Estimates for ideal, clean interfaces

compound; theory; remark; result
Cmcm NbB(010) on P42/m PdS(001); estimated r2SCAN+rVV10; this method failed a lab check: work of separation; separation work 4.05 J/m2
rock-salt HgPo(110)/rhombohedral NdAlO3(10-14); estimated r2SCAN+rVV10; this method failed a lab check: work of separation; separation work 0.75 J/m2
tetragonal Nb5Te4(100)/cubic RuAl(110); estimated r2SCAN+rVV10; -; separation work 1.24 J/m2
orthorhombic PtGe2(010)/tetragonal Cu2CdGeSe4(001); estimated r2SCAN+rVV10; this method failed a lab check: work of separation; separation work 0.86 J/m2
tetragonal NbAs(001)/orthorhombic MoP2(010); estimated r2SCAN+rVV10; -; separation work 3.59 J/m2
fcc Rh(110)/cubic Bi2Sn2O7(110); estimated r2SCAN+rVV10; this method failed a lab check: work of separation; separation work 1.58 J/m2
hexagonal NbN(10-10)/cubic BaSnO3(110); estimated r2SCAN+rVV10; this method failed a lab check: work of separation; separation work 1.54 J/m2
orthorhombic Mo2C(101)/hexagonal Hf2S(10-10); estimated r2SCAN+rVV10; -; separation work 3.59 J/m2
bcc Nb(110)/orthorhombic BaPd(111); estimated r2SCAN+rVV10; -; separation work 2.11 J/m2
Fm-3m HfO2(111) on R3m InSe(0001); estimated r2SCAN+rVV10; -; separation work 0.25 J/m2
orthorhombic Co2Si(101)/tetragonal BaSe3(101); estimated r2SCAN+rVV10; this method failed a lab check: work of separation; separation work 2.39 J/m2
Pt3Sn(111)/VN(110) (rock salt type) interface; estimated r2SCAN+rVV10; this method has passed no lab check, and failed one on pairs that react; ideal work of separation (W_sep) 2.8 J/m2
cubic AlP(110)/half-Heusler YNiSb(110); estimated r2SCAN+rVV10; -; separation work 1.45 J/m2
perovskite Ti3AlC(111)/monoclinic Pt6Si5(001); estimated r2SCAN+rVV10; -; separation work 4.35 J/m2
Pmmn Cu3Al(021) on P63/mmc MoS2(0001); estimated r2SCAN+rVV10; this method failed a lab check: work of separation; separation work 0.71 J/m2
hexagonal LaCu2(10-11)/orthorhombic RuGa2(111); estimated r2SCAN+rVV10; this method failed a lab check: work of separation; separation work 2.53 J/m2
Pm-3m Cu3Au(111) on P63/mmc Mo2GaC(0001); estimated r2SCAN+rVV10; -; separation work 4.06 J/m2
cubic LaH2(110)/ε-Cu15Si4(110); estimated r2SCAN+rVV10; -; separation work 1.9 J/m2
cubic YSb(100)/orthorhombic ScGe(111); estimated r2SCAN+rVV10; -; separation work 1.31 J/m2
β-Mo2N(101)/tetragonal LaCuOS(101); estimated r2SCAN+rVV10; this method failed a lab check: work of separation; separation work 2.28 J/m2
Pbcn V2C(010) on Im-3m Nb(110); estimated r2SCAN+rVV10; -; separation work 4.97 J/m2
hexagonal Co(0001)/hexagonal LaCu2(10-11); estimated r2SCAN+rVV10; -; separation work 3.09 J/m2
cubic SrHg(110)/tetragonal AlInP2(112) [zincblende (110)]; estimated r2SCAN+rVV10; this method failed a lab check: work of separation; separation work 1.56 J/m2
Fm-3m LaBi(100) on P-62m Pt2Ge(10-11); estimated r2SCAN+rVV10; -; separation work 2.12 J/m2